Learned estimates of DFT results for real and hypothetical materials:

With ML-r²SCAN+rVV10, we obtain for Ta6B5S6 (P31m) a lowest plasmon of 22 eV.
With ML-DFT-r2SCAN, we obtain for Y$_{4}$Ru$_{5}$Sb (P4/mmm) a lowest plasmon of 13 eV.
With ML-DFT-r2SCAN, we obtain for MnCoRuSi (F-43m) a lowest plasmon of 21 eV.
Calculations on Li$_{7}$Zr$_{7}$TiGa$_{16}$Rh (R-3) with ML-DFT-r2SCAN yield a lowest plasmon of 15 eV.